# Learned estimates of DFT results for real and hypothetical materials

With ML-r2SCAN+U, we obtain for monoclinic Na₄FeRhO₆ [C2, monoclinic] an estimated band-gap energy of 0.1 eV.
Calculations on orthorhombic Zn₃Ga₇ [Pca2₁, orthorhombic] with ML-r2SCAN meta-GGA yield a compression modulus of 64 GPa.
Calculations on Si₂₁.₂Al₈.₉Ta₄.₁O₆₅.₉ glass with an ML model of a learned potential yield a ρ of 2.9 g/cm^3.
With ML-r2SCAN meta-GGA, we obtain for the (10-11) surface of BaMg2Sb2 [P-3m1] an E_vac − E_VBM of 3.9 eV.
Calculations on rhombohedral PdRuP [R3̄m, rhombohedral] with ML-r2SCAN meta-GGA yield a ΔH_f of -0.5 eV atom⁻¹.
With ML-r2SCAN meta-GGA, we obtain for cubic Cs₂RbCuF₆ [Fm3̄m, cubic] an electron effective mass of 13 m0.
With ML-r2SCAN meta-GGA, we obtain for La4Ru3Zn [Fddd] a ΔH_f of -0.2 eV atom⁻¹.
With ML-HSE06 hybrid DFT, we obtain for orthorhombic Ba₂Al₆O₁₁ [Pnnm, orthorhombic] an estimated band-gap energy of 6.0 eV.